Properties predicted by machine learning for known or invented materials (not calculations):

an ML model of a learned potential run on amorphous Al0.58Si0.3Y0.12O1.483N0.112 finished: ρ_mass = 3.06 g/cc
an ML model of a learned potential run on amorphous 32.6La2O3-45SiO2-22.5Al2O3 (mol%) finished: ρ_mass = 4.39 g/cc
an ML model of a learned potential run on amorphous 93SiO2-3.7La2O3-3.2Al2O3 (mol%) finished: ρ_mass = 2.48 g/cc
an ML model of a learned potential run on amorphous 51.7Ta2O5-17.8La2O3-30.5SiO2 (mol%) finished: ρ_mass = 6.09 g/cc
an ML model of a learned potential run on amorphous Ge23As20Si13Se44 finished: ρ_mass = 4.10 g/cc
an ML model of a learned potential run on amorphous Si0.85Al0.15O1.424N0.334 finished: ρ_mass = 2.46 g/cc
an ML model of a learned potential run on amorphous Ge47La37Al16 oxynitride with 37% N finished: ρ_mass = 4.99 g/cc
an ML model of a learned potential run on amorphous As24Si6Te70 finished: ρ_mass = 5.34 g/cc
an ML model of a learned potential run on amorphous 36.8La2O3-34.2Al2O3-29.1SiO2 (mol%) finished: ρ_mass = 4.49 g/cc
an ML model of a learned potential run on amorphous Mg0.69Ga0.31O0.959N0.131 finished: ρ_mass = 3.40 g/cc
an ML model of a learned potential run on amorphous Te0.51Sc0.49O1.108N0.431 finished: ρ_mass = 4.54 g/cc
an ML model of a learned potential run on amorphous Si74La26 oxynitride with 16% N finished: ρ_mass = 3.58 g/cc
an ML model of a learned potential run on amorphous Si78Ta17Y5 oxynitride with 36% N finished: ρ_mass = 3.76 g/cc
an ML model of a learned potential run on amorphous 60.6SrO-33SiO2-6.4Ta2O5 (mol%) finished: ρ_mass = 4.45 g/cc
an ML model of a learned potential run on amorphous Al52Si48 oxynitride with 7% N finished: ρ_mass = 2.59 g/cc
an ML model of a learned potential run on amorphous Sb18Ga10Te61Se11 finished: ρ_mass = 5.70 g/cc
an ML model of a learned potential run on amorphous Si19Sb21Ge13Se24S23 finished: ρ_mass = 3.64 g/cc
an ML model of a learned potential run on amorphous Ge28As16Te56 finished: ρ_mass = 5.21 g/cc
an ML model of a learned potential run on amorphous Sb16Ga18S66 finished: ρ_mass = 3.51 g/cc
an ML model of a learned potential run on amorphous 47.7Al2O3-46.2SiO2-6.2Ta2O5 (mol%) finished: ρ_mass = 3.15 g/cc
an ML model of a learned potential run on amorphous 47Al2O3-36Y2O3-17Ta2O5 (mol%) finished: ρ_mass = 4.99 g/cc
an ML model of a learned potential run on amorphous Ta55Al34Ti7Si4 oxide finished: ρ_mass = 5.42 g/cc
an ML model of a learned potential run on amorphous 60Ga2O3-40SrO (mol%) finished: ρ_mass = 4.22 g/cc
an ML model of a learned potential run on amorphous Al52Si44Ti4 oxynitride with 36% N finished: ρ_mass = 2.85 g/cc
an ML model of a learned potential run on amorphous 35.1Y2O3-64.9SiO2 (mol%) finished: ρ_mass = 3.93 g/cc
an ML model of a learned potential run on amorphous Si0.75Y0.25O1.685N0.127 finished: ρ_mass = 3.02 g/cc
an ML model of a learned potential run on amorphous Al0.57Si0.29La0.14O0.91N0.49 finished: ρ_mass = 3.58 g/cc
an ML model of a learned potential run on amorphous Si59Mg19La14Ti8 oxide finished: ρ_mass = 3.10 g/cc
an ML model of a learned potential run on amorphous Se61La39 oxynitride with 21% N finished: ρ_mass = 4.83 g/cc
an ML model of a learned potential run on amorphous 79SiO2-21SrO (mol%) finished: ρ_mass = 2.72 g/cc
an ML model of a learned potential run on amorphous Se51Al40Y9 oxide finished: ρ_mass = 3.46 g/cc
an ML model of a learned potential run on amorphous 36Al2O3-56.1SiO2-7.9Sc2O3 (mol%) finished: ρ_mass = 2.67 g/cc